formula, symmetry, theory, photon energy hν at the 10 per micron onset of direct absorption [eV]
CaCo4F18Na2Rb4, Immm, ML-r2SCAN+U shifted to the HSE06 gap, 3.58
Au3Cs2F18KNa4Tl2, P21, ML-r2SCAN+U shifted to the HSE06 gap, 4.55
Cs2NaGaO3, Cmme, ML-r2SCAN shifted to the HSE06 gap, 5.22
Br4O20Rb2U3, P-1, ML-r2SCAN shifted to the HSE06 gap, 4.64
B40ClH32N3O4, P-1, ML-r2SCAN+rVV10 shifted to the HSE06 gap, 5.50
Be3N14Ta6Zn3, P1, ML-r2SCAN shifted to the HSE06 gap, 3.71
C6H6CeNO8W, P-1, ML-r2SCAN+rVV10 shifted to the HSE06 gap, 4.55
CdSSe2Si, C2221, ML-r2SCAN shifted to the HSE06 gap, 3.92
C18Li20N4O8, P-1, ML-r2SCAN+rVV10 shifted to the HSE06 gap, 3.75
AsMg2Na2Sb, P4mm, ML-r2SCAN+rVV10 shifted to the HSE06 gap, 2.70
FeBiO2F2, C2/c, ML-r2SCAN+U shifted to the HSE06 gap, 3.95
BF6NaRb2, Fm-3m, ML-r2SCAN shifted to the HSE06 gap, 10.47
AgBiSe3Sn, P-1, ML-r2SCAN+rVV10 shifted to the HSE06 gap, 1.66
BiGaPd2Zr2, I-42d, ML-r2SCAN shifted to the HSE06 gap + SOC, 1.38
Sr3As2, P-3m1, ML-r2SCAN+rVV10 shifted to the HSE06 gap, 2.22
Li4Y3HoO8, P312, ML-r2SCAN shifted to the HSE06 gap, 6.65